Task: estimate the ML-r2SCAN+U+rVV10 result for Ca7Cu2Ni4Te8O37 [Pmc21].
Answer: formation energy -1.79 eV per atom

Q: What does ML-r2SCAN+U give for tetragonal V3Ni2Sb9O27 [P4_12_12]?
A: The formation energy is -1.73 eV per atom.

Task: estimate the ML-r2SCAN+U result for triclinic CuPdPt2O7 [P-1].
Answer: formation energy -0.64 eV per atom

Task: estimate the ML-HSEsol result for cubic RbBe(SO4)F [P2_13].
Answer: formation energy -2.32 eV per atom